{"formula": "Na2Li3Si5N5", "sg": "P21", "xc": "ML-DFT (r2SCAN)", "electronic permittivity by r2SCAN": 5.29}
{"formula": "monoclinic TaZnCaN3", "sg": "#9", "xc": "ML-hybrid DFT (HSE06)", "electronic permittivity": 5.22}
{"formula": "rhombohedral V4Sr3O12F2", "sg": "#166", "xc": "ML-hybrid DFT (HSE06)", "electronic permittivity": 3.45}
{"formula": "tetragonal KClO4", "sg": "#88", "xc": "ML-hybrid DFT (HSE06)", "electronic permittivity": 2.16}
{"formula": "Ti2Tl4TeSeO12", "sg": "R3", "xc": "ML-DFT (r2SCAN)", "electronic permittivity by r2SCAN": 5.64}
{"formula": "aluminate sodalite Al6Sr4O12S", "xc": "ML-hybrid DFT (HSE06)", "electronic permittivity": 2.61}
{"formula": "tetragonal ZnMgF4", "sg": "#88", "xc": "ML-DFT (r2SCAN)", "electronic permittivity by r2SCAN": 2.19}
{"formula": "monoclinic NaLuS2O8", "sg": "#12", "xc": "ML-hybrid DFT (HSE06)", "electronic permittivity": 2.41}
{"formula": "monoclinic W2V2O11", "sg": "#14", "xc": "ML-hybrid DFT (HSE06)", "electronic permittivity": 5.21}
{"formula": "BaLa2S4", "sg": "I-42d", "xc": "ML-DFT (r2SCAN)", "electronic permittivity by r2SCAN": 6.44}
{"formula": "rhombohedral P2Te2Se", "sg": "#166", "xc": "ML-r²SCAN and r²SCAN+rVV10", "electronic permittivity": 31.7}
{"formula": "hexagonal ZnY2As2Se", "sg": "#186", "xc": "ML-r²SCAN and r²SCAN+rVV10", "electronic permittivity": 10.3}